Estimated by a model fitted to DFT

Task: estimate the ML-predicted r²SCAN+rVV10 result for the La2BiO2(101)/NbRh3(100) interface.
Answer: interface separation energy 2.47 J/m²